Rough figures, taken from calculations and perturbed at random

1. baddeleyite-type HfO$_{2}$, Ti$_{\mathrm{Hf}}$–N$_{\mathrm{i}}$ center: approximate hybrid DFT (HSE06) (remark: Ti_Hf–N_i(-3) can rearrange into a lower defect; Ti_Hf–N_i can rearrange into a lower defect; N_i(-3) can rearrange into a lower defect; the host may rearrange around N_i(-3); N_i can rearrange into a lower defect) complex binding energy (> 0 is attractive) for Ti$_{\mathrm{Hf}}^{×}$ + N$_{\mathrm{i}}$′′′ ⇌ (Ti$_{\mathrm{Hf}}$-N$_{\mathrm{i}}$)′′′ 0.57 eV
2. 4H-SiC in P63mc, Be on Si's site next to interstitial O: approximate hybrid DFT (HSE06) (remark: Be_Si–O_i can rearrange into a lower defect) complex binding energy (> 0 is attractive) for Be$_{\mathrm{Si}}$′ + O$_{\mathrm{i}}^{•}$ ⇌ (Be$_{\mathrm{Si}}$-O$_{\mathrm{i}}$)$^{×}$ 3.07 eV